Approximate values from a learned model for known or invented materials (not simulated directly)

hexagonal LuCu2Cr (P63/mmc), (10-16) surface by ML-r2SCAN => surface formation energy 1.6 J m⁻²
monoclinic ordered Bi2Te1.5Se1.5 (Cm), N replacing Se by ML-HSE06 (remark: further charges may be stable) => trap level E_t − E_v (+/0) 0.0 eV
Ca5IrIn2 (I4/mcm) by ML-r2SCAN => formation energy from the elements -0.4 eV/atom
CaCd3S4 (P-4m2), (001) surface by ML-r2SCAN => surface formation energy 0.5 J m⁻²
La6Sb2Si (Amm2) by ML-r2SCAN => bare plasma frequency ω_pl 1.8 eV
triclinic ordered BaGe0.5Si0.5P2 (P-1), (001) surface by ML-r2SCAN => E_vac − E_VBM 3.9 eV
cubic ordered ZnTe0.75S0.25 (P-43m), Zn_i diffusion, ion charge: 2, path: the easiest by ML-HSE06 on a learned potential's paths => E_m 0.5 eV
germanium-tellurium-selenium glass (12 at.% Ge, 29 at.% Te and 59 at.% Se) by ML-r2SCAN+rVV10 (remark: a learned potential made the glass) => E 15 GPa
monoclinic CsCe(CO3)2 (C2/c) by ML-PBEsol (remark: without LO-TO splitting) => ω_max(Γ) 1476 cm^-1
Al3Sc(111) on a SrMoO4(001) substrate by ML-r2SCAN+rVV10 (remark: this method failed a lab check) => W_sep 0.9 J m⁻²
In4Ni3Zn (Pm) by ML-r2SCAN => formation energy from the elements -0.1 eV/atom
orthorhombic Sr9Ca4Cu2Ag2Pt (Fmmm) by ML-r2SCAN => formation energy from the elements -0.2 eV/atom
AlAu on amorphous HfO2 with 7 O/nm² between them by ML-r2SCAN (remark: a learned potential made the glass; this method failed a lab check) => effective work function of the metal on the dielectric 4.0 eV
La25.4Hf16.9O28.8N28.8 glass by ML-r2SCAN+rVV10 (remark: a learned potential made the glass) => volumetric mass density 7.5 g/cm^3
amorphous SiO2/HfO2 with an oxide layer of 75% La and 25% V by ML-r2SCAN (remark: a learned potential made the glass; this method failed a lab check; the HfO2 is largely crystalline) => V_th shift -0.50 V
monoclinic Fe3Ni2Ge2F20 (P21/m) by ML-HSE06 => high-frequency dielectric constant ε_∞ 2.4
V3Sn/InAs(110) contact by ML-r2SCAN => specific interfacial energy 0.7 J m⁻²
Y3AgSnSe7 (P63), (10-11) surface by ML-r2SCAN+rVV10 => E_vac − E_VBM 5.5 eV
monoclinic ordered Cs1.5K0.5ThSe3 (P2/c) by ML-r2SCAN+rVV10 => formation energy from the elements -1.8 eV/atom
ScPd2Ga/GaN(10-10) contact by ML-r2SCAN with HSE06 band edges (remark: this method failed a lab check) => electron Schottky barrier 0.8 eV
tetragonal Ba4PtAs (I4/mcm), (112) surface by an ML model of the study of adsorption in HSE06+D4 (starting from r2SCAN's structures) => adsorption energy E_ads of OH calculated using HSE06 with the D4 dispersion correction -2.2 eV
Hf16.4Ta11Ti4.1O68.5 glass by ML-r2SCAN (remark: a learned potential made the glass) => ε_s 20
monoclinic Ba3Au4Ge2 (C2/m) by ML-r2SCAN => bare plasma frequency ω_pl 2.7 eV
rhombohedral Sn3WO6 (R3) by ML-HSE06 (remark: without LO-TO splitting) => ω_max(Γ) 831 cm^-1
orthorhombic BaLaCuO3 (Cmcm), (201) surface by ML-r2SCAN => E_vac − E_VBM 3.4 eV
tetragonal TaVO5 (P42/m) by ML-r2SCAN => ε_elec from r2SCAN 4.9
NiAl(110) on a rutile-structured GeO2(100) substrate by ML-r2SCAN+rVV10 (remark: this method failed a lab check) => W_sep 1.3 J m⁻²
cubic EuLa3H8 (Pm-3m), (211) surface by ML-r2SCAN => surface formation energy 0.8 J m⁻²
AlTaO4 (I41md), C on O's site by ML-HSE06 (remark: further charges may be stable) => trap level E_t − E_v (0/−) 2.5 eV
orthorhombic Na2AuSb (Cmcm), Pm replacing Na, under the most favorable growth conditions for the defect by ML-r2SCAN+rVV10 with HSE06 band edges (remark: further charges may be stable) => E_form (E_F at midgap) 0.7 eV
Si0.348C0.598N0.054:H glass (8 at.% H, density 2.098 g/cm³) by ML-r2SCAN+rVV10 (remark: a learned potential made the glass) => energy of formation from the elements 0.3 eV/atom
Fe(110) on a LaOCl(001) substrate by ML-r2SCAN+rVV10 with HSE06 band edges => electron Schottky barrier 1.5 eV